Estimated by a model fitted to DFT

With surrogate HSE06, we obtain for In occupying one La site adjacent to the In_La substitutional defect in A-type La2O3 a binding energy (positive if they attract) (In_La(0) + In_La(0) → In_La–In_La(0)) of 0.19 eV.
Calculations on I on O's site next to P on O's site in quartz-type GeO2 with ML-estimated HSE06 yield a binding energy (positive if they attract) (between neutral defects) of 2.8 eV.
With ML-predicted HSE06, we obtain for Al substituting for Y paired with substitutional Fe on the Y sublattice in bixbyite Y2O3 a neutral-state association energy of 0.29 eV.
With ML-estimated HSE06, we obtain for substitutional Al on the Sr site directly beside the Y-on-Ti substitution in tetragonal SrTiO3 an energy lowering upon pairing, Al_Sr(+1) + Y_Ti(-1) → Al_Sr–Y_Ti(0) of 0.2 eV.
With ML-HSE06, we obtain for substitutional As on the C sublattice paired with a Li_i interstitial in 4H-SiC a binding energy with pair and constituents neutral of 1.04 eV.
Calculations on Ta replacing a Hf atom beside a Sc atom occupying a Hf site in ferroelectric orthorhombic HfO2 with ML-estimated HSE06 yield a charge-conserving binding energy for Sc_Hf(-1) + Ta_Hf(-5) → Sc_Hf–Ta_Hf(-6) of -0.54 eV.
Calculations on the Na_i-O_i complex in silicon with ML-predicted HSE06 yield a binding energy (Fermi level at the valence band's top) of 0.35 eV.
Calculations on Ga at a site normally held by Zr next to one O atom in an interstitial position in monoclinic ZrO2 (P21/c) with surrogate HSE06 yield a binding energy with the Fermi level at the conduction band's bottom of 0.01 eV.
With estimated HSE06, we obtain for the nearest-neighbour pair of Si substituting for Ce and Sb substituting for Ce in fluorite CeO2 a pair binding energy (Sb_Ce(+1) + Si_Ce(0) → Sb_Ce–Si_Ce(+1)) of 0.36 eV.
Calculations on Be on Si's site next to interstitial Ni in zircon, ZrSiO4 with ML-HSE06 yield a binding energy (positive if they attract) (Be_Si(-1) + Ni_i(+2) → Be_Si–Ni_i(+1)) of 2.94 eV.
With ML-estimated HSE06, we obtain for a N atom at an interstitial site beside a Bi atom occupying a Ge site in germanium a binding energy, neutral complex from neutral partners of 0.95 eV.
With surrogate HSE06, we obtain for the Ag_Si-H_i complex in beta-Si3N4 a pair binding energy at total charge -1 of 2.26 eV.
Calculations on the B_Ga-La_Ga pair in zinc-blende GaAs with ML-HSE06 yield a binding energy at E_F = the valence band's top of 0.28 eV.
With estimated HSE06, we obtain for the Ag-on-Zn substitution paired with a vacant Zn site at nearest-neighbour distance in wurtzite ZnO an energy lowering upon pairing, Ag_Zn(0) + v_Zn(+1) → Ag_Zn–v_Zn(+1) of 0.86 eV.
With ML-predicted HSE06, we obtain for substitutional In on the La sublattice next to Ti on the Al site in rhombohedral LaAlO3 a complex binding energy for total charge +2 of -0.01 eV.
With estimated HSE06, we obtain for a vacancy of N next to interstitial Mn in zinc-blende BN a binding energy for E_F pinned at the conduction band's bottom of 4.02 eV.